ML-r²SCAN+rVV10 predicts that amorphous Ta76In16Si8 oxide (remark: a learned potential made the glass) has a density of 7.09 g/cm3. ML-r²SCAN+rVV10 predicts that Pm-3m ScRh3(110) on P-3m1 Sb2Te(0001) (remark: this method failed a lab check) has a work of separation per unit area of 2.97 J/m².